Machine-learning estimates, not calculations

When substitutional calcium on the gallium sublattice next to yttrium replacing a gallium atom in wurtzite GaN (P63mc) is calculated with surrogate HSE06 (remark: shallow levels aren't counted), the ε(+1/0) − E_V is 0.11 eV.
We ran surrogate HSE06 on Ta replacing a Hf atom beside a Sc atom occupying a Hf site in monoclinic HfO2 and found that its complex binding energy with E_F at the host's own trapped hole's level is -0.09 eV.
When vacancy-mediated Sc diffusion in C (Fd-3m) (diamond-cubic, on C's site, paired with a vacancy of C, charge -1) is calculated with ML-predicted r2SCAN, the migration barrier is 8.38 eV.
We ran ML-estimated HSE06 on hafnium in place of one indium atom paired with niobium substituting for indium in InGaZnO4 (P2/m) (an ordered alloy) and found that its binding energy in the neutral charge state is -0.32 eV.
We ran ML-estimated HSE06 on interstitial Ca diffusion in YOF (R-3m) (rhombohedral, charge +2) and found that its hopping barrier for long-range diffusion is 1.9 eV.
When the Zr-on-Zn substitution immediately neighbouring interstitial Zn in zincite (ZnO) is calculated with estimated HSE06 (remark: shallow levels aren't counted), the transition level above valence band (+4/+2) is 1.97 eV.
When Fe_i^+1 in wurtzite AlN is calculated with surrogate r2SCAN, the migration barrier is 1.21 eV.
When the Ge_In substitutional defect in the first coordination shell of the As-on-In substitution in zinc-blende InP is calculated with estimated HSE06, the fixed-charge binding energy (q = +1) is 0.13 eV.
We ran estimated r2SCAN on P-site C with an adjacent P vacancy in charge state 0 in GaP (zinc-blende) and found that its rate-limiting migration barrier is 2.66 eV.
When Sc occupying one Sn site next to Sb on the Sn sublattice in rutile SnO2 is calculated with surrogate HSE06, the fixed-charge binding energy for Sb_Sn(+1) + Sc_Sn(0) → Sb_Sn–Sc_Sn(+1) is 0.24 eV.
When C on La's site next to C on O's site in hexagonal La2O3 is calculated with ML-estimated HSE06, the binding energy for all-neutral constituents is 4.37 eV.
We ran surrogate HSE06 on the Zn-on-Mg substitution next to the F_O substitutional defect in B1 MgO (remark: shallow levels aren't counted) and found that its transition level above valence band (+2/+1) is 0.4 eV.
When chlorine replacing a germanium atom next to substitutional nitrogen on the germanium sublattice in germanium is calculated with surrogate HSE06 (remark: shallow levels aren't counted), the +2/+1 thermodynamic level (from VBM) is 0.44 eV.
When N_i with charge +3 in θ-Al2O3 is calculated with ML-predicted r2SCAN, the activation energy for migration is 1.01 eV.
We ran ML-HSE06 on the Si_Zr-Zn_Zr complex in monoclinic ZrO2 (remark: shallow levels aren't counted) and found that its 0/-2 thermodynamic level below the CBM is 3.85 eV.
When the 1NN complex of Cu at an interstitial site with substitutional Bi on the C site in 3C-SiC is calculated with estimated HSE06 (remark: shallow levels aren't counted), the CBM-referenced depth of ε(+2/+1) is 0.61 eV.
When Al on Ga's site next to interstitial N in monoclinic Ga2O3 is calculated with ML-estimated HSE06, the binding energy evaluated at the host's own trapped hole's level is 0.05 eV.
We ran estimated r2SCAN on La_i^+3 in bixbyite Sc2O3 and found that its diffusion barrier is 2.41 eV.
When the -1 state of substitutional Ga on the F sublattice diffusing with a F vacancy in CaF2 (Fm-3m) (fluorite-type) is calculated with estimated r2SCAN, the migration barrier is 2.44 eV.
When vacancy-mediated La_Zn (V_Zn partner), q = -1 in zinc-blende ZnS is calculated with estimated r2SCAN, the migration barrier is 1.8 eV.
We ran ML-predicted HSE06 on the Cl_Si-Cu_i pair in diamond cubic Si (Fd-3m) and found that its binding energy (attraction positive) for Cl_Si(0) + Cu_i(+1) → Cl_Si–Cu_i(+1) is 1.05 eV.
We ran ML-predicted HSE06 on F substituting for O paired with a Mn atom occupying a Hf site in HfSiO4 (I41/amd) (remark: shallow levels aren't counted) and found that its +1/0 level, VBM-referenced is 2.06 eV.
When the Mn_Si-V_Si pair in TiSi2 (Fddd) (C54) is calculated with estimated r2SCAN, the rate-limiting migration barrier is 1.23 eV.
We ran estimated HSE06 on the P_Ga-Sn_Ga pair in cubic GaAs and found that its complex binding energy, P_Ga(0) + Sn_Ga(+1) → P_Ga–Sn_Ga(+1) is 0.21 eV.